Machine-learning estimates, not calculations

formula	functional	remark	separation work [J m⁻²]
R-3c Ti2O3(01-12) on C2/m As2Te3(001)	estimated r²SCAN+rVV10	this method failed a lab check: work of separation	0.8